Estimates for ideal, clean interfaces

When hexagonal Co(10-10) grown on fcc Cu(100) is calculated with estimated r²SCAN+rVV10, the work of separation is 3.63 J/m^2. We ran estimated r²SCAN+rVV10 on rhombohedral RbLaSe2(10-14) grown on rhombohedral B6P(10-11) and found that its work of separation is 1.19 J/m^2. When P63/mmc Nd(0001) on Fm-3m YH2(111) is calculated with estimated r²SCAN+rVV10, the work of separation is 1.73 J/m^2. We ran estimated r²SCAN+rVV10 on cubic Cu3Au(110) grown on tetragonal MgH2(110) (remark: this method failed a lab check: work of separation) and found that its work of separation is 1.45 J/m^2.